Estimates, from a fitted model

For each compound: ML-estimated band gap [eV]; ML-estimated average volume per atom [Å³/atom]; ML-estimated melting point [K]; ML-estimated Debye temperature [kelvins]
La2SiCl2: 0.51 29.7 1400 229
Al2Cd3O12Sn3: 3.50 11.75 1800 436
RbCu2BBr2O3: 2.87 20.2 970 202
In0.168Ga0.832Sb0.89As0.11: 0.56 28.7 920 258
Sr2.58Ca0.42B2N4: 3.39 15.63 1600 385
EuCd1.16Zn0.84P2: 1.28 22.0 1400 280
Sr4Se3O4: 1.95 20.9 1400 263
Be3SbAsS3: 1.38 17.79 1300 396
Ba3La4O9: 4.76 18.79 2200 312
HfBa2S2O2: 3.04 21.5 2000 297
Ca6Ge6H12Se24: 2.40 21.5 840 218
Na3W0.98Mo0.02FO4: 4.95 14.63 1100 324
SnEr2S5: 1.54 20.4 1600 297
ErRbTe2: 2.41 36.2 1600 175
Co3.2Cu0.8O3: 1.62 10.37 1500 403
BiFe0.75Co0.25O3: 2.18 13.26 1300 293